Rough figures, taken from calculations and perturbed at random.

Note that the approximate HSE06 hybrid DFT migration barrier (along [0 0 1]) for Sn diffusing interstitially in zircon-type ZrSiO4 (neutral) is 0.70 eV.
Approximate HSE06 hybrid DFT puts the migration barrier (in all three dimensions) for diffusion of Zn-site Cd via Zn vacancies in zinc-blende ZnTe (-2 charge state) at about 1.12 eV.
Q: What is the approximate r2SCAN meta-GGA migration barrier (in all three dimensions) for diffusion of Si-site S via Si vacancies in 3C-SiC (+1 charge state, unpaired electrons: 1)? A: 5.7 eV.
The approximate r2SCAN meta-GGA number for the migration barrier (in all three dimensions) of diffusion of Nb-site Re via Nb vacancies in bcc Nb is about 2.38 eV.
Approximate r2SCAN meta-GGA | Cl diffusing interstitially in θ-Al2O3 (+1 charge state) | migration barrier (along [0 1 0]) | 0.36 eV
